Within ML-r2SCAN shifted to the HSE06 gap+SOC, Bi2CaTiO6 (space group Amm2) is found to have an absorption coefficient at 589 nm from direct transitions of 0.0 per μm.
Er₂O₁₃Te₅ (space group #19) was studied in ML-r2SCAN+rVV10 shifted to the HSE06 gap, where its absorption coefficient at 589 nm from direct transitions equals 0.0 per μm.
Within ML-r2SCAN shifted to the HSE06 gap, Ga₄Lu₃O₁₅Sc₂Se₃Y₃ (space group #1) is found to have an absorption coefficient at 589 nm from direct transitions of 0.0 per μm.
Within ML-r2SCAN shifted to the HSE06 gap, O₁₀Ti₃Zn₄ (space group #42) is found to have an absorption coefficient at 589 nm from direct transitions of 0.0 per μm.